GaNiPdZn in F$\bar{4}$3m by ML-r²SCAN => E$_{form}$ -0.43 eV/atom
BaO$_{7}$Rb$_{2}$U$_{2}$ in I4/mmm by ML-r2SCAN+U => electron band mass 4.8 mₑ